Task: estimate the ML-HSE06 with spin–orbit coupling result for the In0.3125Ga0.6875As0.75Sb0.25/Al0.5625In0.4375As0.9375P0.0625 heterojunction, coherently strained to (001)-oriented InP (remark: this method failed a lab check).
Answer: electron barrier from the first layer into the second 0.49 eV

Q: What does ML-r2SCAN give for monoclinic InGe3N3 (No. 15)?
A: The shear modulus is 51 GPa.